Estimated by a model fitted to DFT

estimated r²SCAN+rVV10 gives cubic LaZn (100) on orthorhombic CuTe (001) a W<sub>sep</sub> of 1.8 J/m2.
estimated r²SCAN+rVV10 gives hexagonal Zr (10-11) on cubic TaN (100) a W<sub>sep</sub> of 3.77 J/m2.
estimated r²SCAN+rVV10 predicts that Fm-3m TbTe(100) on P4/mmm TaRu(101) has a W<sub>sep</sub> of 2.01 J/m2.
estimated r²SCAN+rVV10 predicts that P-31m Li2ZrF6(10-10) on Pmc21 AlGaN2(010) [wurtzite (10-10)] has a W<sub>sep</sub> of 1 J/m2.
estimated r²SCAN+rVV10 predicts that cubic TiW (100) [bcc (100)] on cubic Ti<sub>2</sub>C (100) has a W<sub>sep</sub> of 4.81 J/m2.
estimated r²SCAN+rVV10 gives the Ce (001)/corundum-structured Ga<sub>2</sub>O<sub>3</sub> (11−20) interface (remark: this method failed a lab check: a work of adhesion's change between two substrates) a W<sub>sep</sub> of 3.04 J/m2.
estimated r²SCAN+rVV10 gives I4/mcm Ta2Ni(101) on Pm-3m RuAl(100) a W<sub>sep</sub> of 6.54 J/m2.
estimated r²SCAN+rVV10 gives Fm-3m Ir(100) on Pm-3m LaZn(111) a W<sub>sep</sub> of 4.25 J/m2.
estimated r²SCAN+rVV10 gives tetragonal Zr<sub>2</sub>Ni (211) on rhombohedral KNdTe<sub>2</sub> (10-14) (remark: this method failed a lab check: work of separation) a W<sub>sep</sub> of 1.43 J/m2.
estimated r²SCAN+rVV10 predicts that cubic Nb<sub>3</sub>Ge (110) on orthorhombic Ag<sub>2</sub>BaSnS<sub>4</sub> (001) (remark: this method failed a lab check: work of separation) has a W<sub>sep</sub> of 2.8 J/m2.
estimated r²SCAN+rVV10 gives tetragonal Cu<sub>2</sub>ZnGeSe<sub>4</sub> (001) on cubic NaCl (100) a W<sub>sep</sub> of 0.38 J/m2.
estimated r²SCAN+rVV10 predicts that cubic RhSi (100) on hexagonal Nb<sub>3</sub>Se<sub>4</sub> (10-10) has a W<sub>sep</sub> of 1.56 J/m2.
estimated r²SCAN+rVV10 gives I4/mmm Sr3Ti2O7(001) on Fm-3m Na2S(110) a W<sub>sep</sub> of 0.46 J/m2.
estimated r²SCAN+rVV10 predicts that ReO3-type ScF<sub>3</sub> (110) on tetragonal InGaP<sub>2</sub> (001) [zincblende (100)] has a W<sub>sep</sub> of 0.46 J/m2.
estimated r²SCAN+rVV10 predicts that Pm-3m LaMg(111) on Pm-3m PbTiO3(110) (remark: this method failed a lab check: work of separation) has a W<sub>sep</sub> of 2.44 J/m2.
estimated r²SCAN+rVV10 predicts that trigonal PtSe<sub>2</sub> (0001) on cubic Ir (111) has a W<sub>sep</sub> of 1.66 J/m2.